Surrogate-model predictions

We ran ML-predicted HSE06 on the B–Pd complex (B(Si)–Pd(C)) in 4H-silicon carbide and found that its binding energy for B(Si) (q = -1) + Pd(C) (q = +1) → (B(Si)-Pd(C)) (q = 0) (energy cost of separating the pair) is 2.11 eV. When Na on Al's site next to S on N's site in wurtzite AlN (P63mc) is calculated with ML-predicted HSE06, the binding energy for Na(Al) (q = -1) + S(N) (q = +1) → (Na(Al)-S(N)) (q = 0) (energy cost of separating the pair) is 1.06 eV. We ran ML-estimated HSE06 on the In–Ta complex (In(Ga)–Ta(Ga)) in zinc-blende gallium(III) phosphide (F-43m) and found that its binding energy for In(Ga) (q = 0) + Ta(Ga) (q = 0) → (In(Ga)-Ta(Ga)) (q = 0) (energy cost of separating the pair) is 0.1 eV. We ran surrogate HSE06 on the C–Ga complex (C(Ga)–Ga(i)) in alpha-gallium(III) nitride and found that its binding energy for C(Ga) (q = +1) + Ga(i) (q = +1) + e⁻ → (C(Ga)-Ga(i)) (q = +1) (energy cost of separating the pair) is 3.98 eV.